Surrogate-model predictions

| Crystal | Space group | Case | Functional | Remark | Result |
|---|---|---|---|---|---|
| 4H-silicon carbide | - | Cu dopant on a Si site adjacent to an In dopant on a Si site | ML-estimated hybrid DFT (HSE06) | shallow levels aren't counted | (2−/3−) triple acceptor level above the valence band 1.82 eV |
| InGaZnO4 | P2/m | Ba on Ga's site next to Nb on Ga's site, an ordered alloy | ML-estimated hybrid DFT (HSE06) | shallow levels aren't counted | (3+/2+) triple donor level above the valence band 0.18 eV |
| BN | F-43m | W on B's site next to interstitial Co | ML-hybrid DFT (HSE06) | shallow levels aren't counted | (−/2−) double acceptor level above the valence band 5.53 eV |
| zircon-type hafnium silicate | - | Sr dopant on a Hf site adjacent to a Cl interstitial | ML-estimated hybrid DFT (HSE06) | shallow levels aren't counted | (0/−) acceptor level above the valence band 1.4 eV |
| cuprite cuprous oxide | - | Sb dopant on a Cu site adjacent to a Sn dopant on a Cu site | ML-hybrid DFT (HSE06) | shallow levels aren't counted | (3+/2+) triple donor level above the valence band 0.34 eV |
| α-alumina | - | F dopant on an O site adjacent to a K interstitial | ML-estimated hybrid DFT (HSE06) | shallow levels aren't counted | (2+/0) transition level above the valence band 6.64 eV |
| diamond cubic silicon | - | Co interstitial adjacent to a N interstitial | ML-predicted hybrid DFT (HSE06) | shallow levels aren't counted | (+/0) donor level above the valence band 0.19 eV |
| m-hafnium oxide | - | hafnium divacancy | ML-hybrid DFT (HSE06) | shallow levels aren't counted | (4−/8−) transition level above the valence band 2.86 eV |
| zirconium silicate | I4₁/amd, No. 141 | Ca dopant on a Zr site adjacent to a Sc dopant on a Si site | estimated hybrid DFT (HSE06) | shallow levels aren't counted | (2−/3−) triple acceptor level above the valence band 1.67 eV |
| tungstenite (tungsten disulfide) | P6₃/mmc, No. 194 | Sc dopant on a W site adjacent to a C interstitial | ML-hybrid DFT (HSE06) | shallow levels aren't counted | (0/−) acceptor level above the valence band 1.04 eV |
| α-quartz SiO2 | P3221 | Ga on Si's site next to Sn on Si's site | ML-predicted hybrid DFT (HSE06) | shallow levels aren't counted | (+/0) donor level above the valence band 0.16 eV |
| cubic indium oxide | - | Be dopant on an In site adjacent to an In vacancy | estimated hybrid DFT (HSE06) | shallow levels aren't counted | (0/−) acceptor level above the valence band 1.72 eV |